These calculated values have been blurred a little, so none is exact

1. monoclinic HfO₂ [#14], La_Hf–Lu_Hf center: approximate HSE06 (remark: the host may rearrange around La_Hf–Lu_Hf(0)) pair binding energy for neutral defects (energy released on pairing) 0.71 eV
2. 3C-SiC [#216], Pt diffusing interstitially, neutral charge state: approximate HSE06 3D migration energy barrier Em 2.53 eV